All results below come from a machine-learned surrogate that estimates what the named method would give; none is a calculation or measurement. Some random noise has been added.

Modelling Li on SiGe(001) with an interstitial Au atom at the interface (remark: an idealized interface) with surrogate r2SCAN, one finds that the interface segregation energy (referenced to the dopant inside the semiconductor, negative if the best interface site attracts it) is -4.14 eV.
This section concerns the Fe_i defect at the plane of contact between Mo (bcc) and Si(111) (remark: an idealized interface), whose segregation energy (minimum dopant energy over interface sites minus its energy within the semiconductor) in surrogate r2SCAN is about -2.0 eV.
According to surrogate HSE06, the neutral binding energy (referenced to the two isolated neutral defects, positive if pairing is favoured) for the nearest-neighbour pair of an interstitial Pd atom and substitutional Sb on the Si site in Si equals 0.20 eV.
Next is the Au_i defect attached to the dopant-decorated vacancy Te3V in silicon, where surrogate HSE06 puts the trapping energy (energy released when the neutral cluster binds one more neutral interstitial) at about 2.6 eV.
The table lists the surrogate r2SCAN relaxed adhesion energy (work per area to split the interface, minimized over which surface keeps the impurity) for Re(0001) bonded to Pb-ended tetragonal perovskite-type PbTiO3(100) with C at an areal density of 10.0 nm^-2 in between (remark: not checked against measurements) as about 0.5 J/m2.
Surrogate r2SCAN predicts the energy of segregation (dopant at the optimal interface site minus dopant in the semiconductor) for the O interstitial in the interfacial region of W5Si3/Si(111) (remark: an idealized interface) to be -0.64 eV.
In the case of an interstitial F atom located at the Si(001)/Pt3In boundary (remark: an idealized interface), the dopant segregation energy (positive if the dopant prefers the semiconductor interior to every interface site) from surrogate r2SCAN is about -1.4 eV.
Based on surrogate HSE06, the neutral-pair binding energy (positive when the pair is more stable than its separate neutral parts) for Pt substituting for Ge directly beside a single Ga atom replacing Si in SiGe (F-43m) is estimated at -0.07 eV.
Next is a complex of substitutional H on the C site and interstitial Na at nearest-neighbour separation in 4H-SiC (remark: all defects neutral), where surrogate HSE06 puts the pairwise binding energy at 3.62 eV.
Surrogate r2SCAN puts the bulk-to-interface transfer energy (dopant energy at the best interface site minus that in the semiconductor) for Bi at a site normally held by Ge at the Ge(001) face beneath a layer of Pd5In3 (relaxed from COD 1539292) (remark: an idealized interface) at -1.8 eV.
In surrogate r2SCAN+rVV10, the interfacial work of separation (both surfaces relaxed, impurity retained by the one that binds it more strongly) associated with Co(0001) on Ta-ended TaN(10-11) (tungsten carbide structure) with 6.4 atoms/nm² of O trapped beneath the film (remark: this method has passed no lab check, and failed one on pairs that react) is about 1.7 J/m².
The surrogate HSE06 total neutral-cluster binding energy for a dopant-vacancy complex of composition In2AlV in Si is 4.57 eV.
For the Ag(111)/Mo-ended CuAl2-type Mo2B(001) junction incorporating 13.1 atoms/nm² of S (remark: this method has passed no lab check, and failed one on pairs that react), the work of separation after relaxation expected from surrogate r2SCAN+rVV10 is about 0.68 J/m².
In this work, the neutral complex binding energy for the first-neighbour pair formed by S substituting for O and substitutional vanadium on the Ge site in quartz-type GeO2 at the surrogate HSE06 level is about -0.43 eV.
